A fitted model's guesses for possibly hypothetical materials (not calculations).

P3_221 SiO2 (10-10)/C2/m As2Te3 (100) interface; ML-r²SCAN+rVV10 with HSE06 band edges; conduction offset (film less substrate): 3.45 eV
MgSc2O4 (space group Imma); ML-r²SCAN+U; volume: 11.7 Å³/atom
V3Au12Rh (space group P4/mmm); ML-r²SCAN; resistivity times mean free path along best axis: 16.4 ×10⁻¹⁶ Ω m²
Al4In3Sn (space group P-1); ML-r²SCAN; vibrational free energy (200 K): -5.6 meV/atom
HgRuO3 (space group Cmcm), T = 300 K; ML-r²SCAN; lattice thermal conductivity: 9.2 W/(m K)
Ta2SbO7 (space group R-3); ML-r²SCAN shifted to the HSE06 gap; refractive index at 589 nm (along c): 2.30
Sr2LaPO2F8 (space group P21/c); ML-r²SCAN; mean sound speed: 2.84 km/s
Ti3Be4SiN8 (space group P2_1), T = 300 K; ML-r²SCAN; lattice thermal diffusivity: 11.0 mm²/s
K2PO3F (space group Pnma); ML-r²SCAN; zero point energy: 68.9 meV/atom
LaSc2Zn2Ga2 (space group R-3m); ML-r²SCAN; elastic constant (C11): 153 GPa
Y6Fe3Pt (space group P-6m2); ML-r²SCAN; lead of parallel spins over the best other order: -5 meV per magnetic atom
Mg2Pd9Te (space group P4/mmm); ML-r²SCAN; reflectance (550 nm): 60.8 %
CuTiTaO5 (space group Pnma); ML-r²SCAN shifted to the HSE06 gap; refractive index at 589 nm: 2.38
Mo2Pd3Rh4 (space group C2/m); ML-r²SCAN; interband ε2 (1.25 eV): 63
Li8Sb2Po (space group Immm); ML-r²SCAN; hole polaron mass: 0.68 m_e
Ca2Zn2As2O (space group C2/m); ML-r²SCAN; total infrared intensity: 3771 km/mol